Surrogate-model predictions

Mn on Al's site next to S on O's site in alpha-Al2O3 [R-3c] was studied in ML-predicted HSE (remark: shallow levels aren't counted), where its transition level above valence band (+1/0) equals 2.37 eV.